Machine-learning estimates, not calculations

| crystal | functional | remark | work of separation [J/m²] |
|---|---|---|---|
| Fm-3m DyH2(110) on Im-3m Mo(110) | ML-estimated r²SCAN+rVV10 | - | 2.46 |
| ZrH₂ (101)/Co₂Si (100) | ML-estimated r²SCAN+rVV10 | - | 3.38 |
| Cmcm HfSi2(021) on Pnma BiCuS2(001) | ML-estimated r²SCAN+rVV10 | this method failed a lab check: work of separation | 1.13 |
| Cr₂O₃ (011̄2)/InTaO₄ (010) | ML-estimated r²SCAN+rVV10 | - | 2.05 |
| TiTe₂ (0001)/NdB₆ (111) | ML-estimated r²SCAN+rVV10 | - | 0.49 |
| NbSb₂ (101̄)/YOF (0001) | ML-estimated r²SCAN+rVV10 | this method failed a lab check: work of separation | 0.25 |
| NdCd (111)/Mg₄Nb₂O₉ (0001) | ML-estimated r²SCAN+rVV10 | this method failed a lab check: work of separation | 2.07 |
| P63/mmc Pt2B(0001) on P42/ncm AuBr(001) | ML-estimated r²SCAN+rVV10 | this method failed a lab check: work of separation | 0.69 |
| Cmcm Hf3AlN(001) on R-3c Zr3O(11-23) | ML-estimated r²SCAN+rVV10 | - | 4.05 |
| Al (100)/ScGe₂ (001) | ML-estimated r²SCAN+rVV10 | - | 1.9 |
| VP (101̄0)/Cu₃PSe₄ (010) | ML-estimated r²SCAN+rVV10 | this method failed a lab check: work of separation | 1.15 |
| P63/mmc Hf2S(10-10) on I41/amd LuPO4(100) | ML-estimated r²SCAN+rVV10 | this method failed a lab check: work of separation | 1.04 |
| ScSe (100)/HfRu (111) | ML-estimated r²SCAN+rVV10 | - | 2.81 |
| hexagonal YSi₂ (101̄0)/SrHfO₃ (010) | ML-estimated r²SCAN+rVV10 | this method failed a lab check: work of separation | 1.23 |
| Pt₃Ge₂ (100)/NdZn (110) | ML-estimated r²SCAN+rVV10 | - | 3.35 |
| TiSi (110)/K₃OI (100) | ML-estimated r²SCAN+rVV10 | this method failed a lab check: work of separation | 1.65 |